Estimated by a model fitted to DFT

| Formula | Theory | Remark | Interface separation energy [J/m^2] |
|---|---|---|---|
| CsCl-type SmRh(110) on a cubic YZn(111) substrate | estimated r2SCAN+rVV10 | - | 2.62 |
| trigonal Ti2O(01-11) on a rhombohedral NaLuS2(10-14) substrate | estimated r2SCAN+rVV10 | this method failed a lab check: work of separation | 1.07 |
| Pmc21 AlInN2(100) [wurtzite (11-20)] on P63/mmc CuScO2(11-22) | estimated r2SCAN+rVV10 | - | 2.79 |
| cubic Ir3Ge7(110) on a cubic ScPtSb(110) substrate | estimated r2SCAN+rVV10 | this method failed a lab check: work of separation | 2.14 |
| tetragonal Hf3Te2(001) on a hexagonal InN(10-10) substrate | estimated r2SCAN+rVV10 | this method failed a lab check: work of separation | 0.59 |
| Fm-3m Al(111) on Fm-3m PbSe(110) | estimated r2SCAN+rVV10 | this method failed a lab check: work of separation | 0.79 |
| α2-Ti3Al(0001) on a tetragonal Ba2SnO4(001) substrate | estimated r2SCAN+rVV10 | this method failed a lab check: work of separation | 1.25 |
| β-W(100) on a monoclinic TaSb2(001) substrate | estimated r2SCAN+rVV10 | - | 4.34 |
| cubic LaRu2(100) on an A15 Nb3Au(111) substrate | estimated r2SCAN+rVV10 | - | 4.23 |
| β′-TaRu(110) on a cubic InSb(100) substrate | estimated r2SCAN+rVV10 | this method failed a lab check: work of separation | 2.49 |
| cubic YIr2(100) on an orthorhombic MgGeN2(010) substrate | estimated r2SCAN+rVV10 | this method failed a lab check: work of separation | 2.7 |
| cubic TiCoSb(100) on a cubic LiCl(100) substrate | estimated r2SCAN+rVV10 | - | 0.53 |
| P-6m2 WN(10-10) on Fd-3m LaPt2(111) | estimated r2SCAN+rVV10 | - | 2.29 |
| rhombohedral YOF(01-12) on an orthorhombic Ca2SnO4(010) substrate | estimated r2SCAN+rVV10 | - | 1.28 |
| cubic SrMg(110) on a hexagonal MoS2(0001) substrate | estimated r2SCAN+rVV10 | this method failed a lab check: work of separation | 0.99 |
| orthorhombic Mo2C(101) on a 1T-PdTe2(0001) substrate | estimated r2SCAN+rVV10 | - | 2.54 |
| cubic Ir(111) on an orthorhombic LaAsTe(100) substrate | estimated r2SCAN+rVV10 | this method failed a lab check: work of separation | 2.11 |
| cubic FeRh(100) on a tetragonal SnO2(101) substrate | estimated r2SCAN+rVV10 | this method failed a lab check: work of separation | 3.52 |
| tetragonal Zr3Te(100) on a cubic PdCu3(100) substrate | estimated r2SCAN+rVV10 | - | 3.04 |
| cubic AlAs(110) on an orthorhombic Pb3O4(100) substrate | estimated r2SCAN+rVV10 | - | 1.61 |
| hexagonal Re(0001) on a rhombohedral Ba2PCl(0001) substrate | estimated r2SCAN+rVV10 | this method failed a lab check: work of separation | 0.69 |
| CsCl-type LiTl(110) on a cubic RbGeI3(110) substrate | estimated r2SCAN+rVV10 | this method failed a lab check: work of separation | 0.42 |
| tetragonal Co2B(101) on a cubic Mg2Sn(110) substrate | estimated r2SCAN+rVV10 | this method failed a lab check: work of separation | 2.47 |
| rock-salt MgO(100) on a β-NaN3(11-20) substrate | estimated r2SCAN+rVV10 | - | 0.51 |